MgGe3O6 (P312, No. 149) | an ML model of an optimally tuned hybrid with spin-orbit coupling | predicted band-gap energy: 5.35 eV
bilayer InSeTe3 | ML-r2SCAN+rVV10 (remark: this method failed a lab check) | work of separation: 0.333 J/m2